Machine-learning estimates, not calculations

Compound, Functional, Remark, W_sep [J m⁻²]
hexagonal Sc5Ge3(10-10)/tetragonal TaP(101) interface, ML-estimated r2SCAN+rVV10, -, 3.32
I4/mmm WSi2(101) on Cmcm CaAg(010), ML-estimated r2SCAN+rVV10, -, 2
tetragonal BaWO4(001)/trigonal CaMg2Bi2(0001) interface, ML-estimated r2SCAN+rVV10, -, 0.7
cubic BaMoO3(110)/hexagonal Ti(10-11) interface, ML-estimated r2SCAN+rVV10, -, 3.36
orthorhombic Mo2C(010)/hexagonal BaAl2O4(0001) interface, ML-estimated r2SCAN+rVV10, this method failed a lab check: work of separation, 2.18
hexagonal SrPd5(10-10)/cubic SrHg(100) interface, ML-estimated r2SCAN+rVV10, -, 2.97
cubic ZrB12(100)/monoclinic CoGe(100) interface, ML-estimated r2SCAN+rVV10, -, 3.16
cubic FeRh(100)/monoclinic SrBiO3(011) interface, ML-estimated r2SCAN+rVV10, this method failed a lab check: work of separation, 3.46
orthorhombic Pd3B(001)/cubic VIr3(100) interface, ML-estimated r2SCAN+rVV10, -, 4.49
tetragonal Ta4N5(100)/hexagonal TiSe(10-10) interface, ML-estimated r2SCAN+rVV10, -, 1.82
cubic Ir(100)/cubic RbCaF3(100) interface, ML-estimated r2SCAN+rVV10, this method failed a lab check: work of separation, 0.68
hexagonal AuSn(0001)/rhombohedral Ga2O3(01-12) interface, ML-estimated r2SCAN+rVV10, this method failed a lab check: work of separation, 0.93